A fitted model's guesses for known or invented materials (not calculations)

[ML-r2SCAN+rVV10] TiN (001) bonded to LiYF4 (101) (scheelite structure) (remark: this method failed a lab check): interfacial cleavage energy = 0.7 J/m²
[ML-r2SCAN+rVV10] Tl (0001) bonded to Si2N2O (010) (sinoite structure) (remark: this method failed a lab check): interfacial cleavage energy = 0.9 J/m²
[ML-r2SCAN+rVV10] Pd(001) on NiSi2(110) (fluorite structure) (remark: this method failed a lab check): interfacial cleavage energy = 4.3 J/m²
[ML-r2SCAN+rVV10] Ni(001) on VSi-ended V3Si(001) (A15 structure) (remark: this method failed a lab check): interfacial cleavage energy = 4.9 J/m²
[ML-r2SCAN+rVV10] Cr (110) bonded to BeO (10−10) (wurtzite structure) (remark: this method failed a lab check): interfacial cleavage energy = 1.1 J/m²
[ML-r2SCAN+rVV10] Ir (001) bonded to BaO-terminated BaSnO3 (001) (cubic perovskite structure) (remark: this method failed a lab check): interfacial cleavage energy = 1.0 J/m²
[ML-r2SCAN+rVV10] Ga (010) bonded to VSi2 (0001) (C40 structure) (remark: this method failed a lab check): interfacial cleavage energy = 2.2 J/m²
[ML-r2SCAN+rVV10] Co (0001) bonded to Ti-terminated PbTiO3 (100) (tetragonal perovskite structure) (remark: this method failed a lab check): interfacial cleavage energy = 1.6 J/m²
[ML-r2SCAN+rVV10] Co (0001) bonded to Ta2C (01−12) (anti-CdI2 structure) (remark: this method failed a lab check): interfacial cleavage energy = 3.9 J/m²
[ML-r2SCAN+rVV10] Sb (0001) bonded to TiSi-terminated Ti5Si3 (10−11) (Mn5Si3 structure) (remark: this method failed a lab check): interfacial cleavage energy = 1.6 J/m²
[ML-r2SCAN+rVV10] Au (001) bonded to V-terminated V2AlC (0001) (211 MAX structure) (remark: this method failed a lab check): interfacial cleavage energy = 4.3 J/m²
[ML-r2SCAN+rVV10] Pt3Sn(111) on LiTaO3(10−10) (lithium niobate structure) (remark: this method failed a lab check): interfacial cleavage energy = 1.0 J/m²
[ML-r2SCAN+rVV10] Rh(111) on Nb2C(0001) (anti-CdI2 structure) (remark: this method failed a lab check): interfacial cleavage energy = 6.1 J/m²
[ML-r2SCAN+rVV10] TiAl (101) bonded to Ni2Si (100) (Co2Si structure) (remark: this method failed a lab check): interfacial cleavage energy = 3.9 J/m²
[ML-r2SCAN+rVV10] Mo (110) bonded to Pt2Si (100) (ThH2 structure) (remark: this method failed a lab check): interfacial cleavage energy = 4.2 J/m²
[ML-r2SCAN+rVV10] Ir(111) on MgTiO3(0001) (ilmenite structure) (remark: this method failed a lab check): interfacial cleavage energy = 0.8 J/m²